Throughout this document, values are a machine-learned model's estimates of what the named functional would produce, not calculations or measurements. Some random noise has been added.

Based on ML-predicted HSE06 hybrid DFT, the trap binding energy (last interstitial only, all species neutral, positive if trapped) for the B interstitial added to the Sb2V complex in diamond-cubic germanium is estimated at about 4.7 eV.
In ML-predicted HSE06 hybrid DFT, the complex binding energy (energy released on pairing) for neutral pair from neutral constituents associated with the Pd–Li complex (Pdᵢ–Liᵢ) in Si is 1.2 eV.
With exchange and correlation described by ML-predicted HSE06 hybrid DFT, the E_b for neutral pair from neutral constituents (> 0 is attractive) for Co on Si's site next to Y on Si's site in zinc-blende SiGe (F-43m, an ordered alloy) is about 0.84 eV.
Within the ML-predicted HSE06 hybrid DFT approximation, the cluster binding energy (isolated neutral vacancy and dopants minus the neutral cluster) for a monovacancy with two Zn and two Se substituted in its first shell in Si takes the value about 9.26 eV.
Within the ML-predicted HSE06 hybrid DFT approximation, the total binding energy (fully separated minus clustered, neutral charge states throughout) for a cluster of two Be and one Te substituted next to a vacancy in Ge takes the value 3.8 eV.
Within ML-predicted HSE06 hybrid DFT, the interstitial-to-cluster binding energy for interstitial Au trapped by a cluster of two N substituted next to a vacancy in Si-I (remark: all defects neutral) comes to 3.97 eV.
For a system consisting of a substitutional aluminum impurity at the silicon site neighboring a substitutional sulfur impurity at the germanium site in zincblende Si0.5Ge0.5 (F-43m, ordered alloy phase), the ML-predicted HSE06 hybrid DFT association energy (neutral pair from neutral constituents, energy released on pairing) is 2.17 eV.
We report the ML-predicted HSE06 hybrid DFT cumulative binding energy for a monovacancy with one Si and three Se substituted in its first shell in diamond-cubic Ge (remark: all defects neutral) as 6.45 eV.
The binding energy (positive if they attract) (between neutral defects) that ML-predicted HSE06 hybrid DFT assigns to the Cr-Ru pair (CrSi–RuGe) in zinc-blende Si0.5Ge0.5 (No. 216, an ordered alloy) is 1.2 eV.
In ML-predicted HSE06 hybrid DFT, the interstitial trapping energy (energy before capture minus energy after, neutral charge states throughout) associated with α-Ge containing one F atom in an interstitial position attached to a single Te2V defect is 1.79 eV.
Result for Ge containing one Pt atom in an interstitial position attached to a vacancy whose nearest neighbours include three N (remark: all defects neutral), ML-predicted HSE06 hybrid DFT level, incremental interstitial binding energy: 1.80 eV.
According to ML-predicted HSE06 hybrid DFT, the binding energy (neutral defects, positive if bound) for a pair made of a F substitutional on Ge and a Na substitutional on Ge in zinc-blende SiGe (alloy in an ordered configuration) equals about 3.0 eV.
This section concerns a pair made of the Ge vacancy and S substituting for Si in zinc-blende SiGe (F$\bar{4}$3m, long-range-ordered alloy), whose binding energy (positive if they attract) (between neutral defects) in ML-predicted HSE06 hybrid DFT is 2.5 eV.
Property: incremental binding energy (separate cluster and interstitial minus the combined complex, all neutral); system: an interstitial F atom trapped by the Sb2V complex in diamond cubic silicon; ML-predicted HSE06 hybrid DFT value: 2.6 eV.
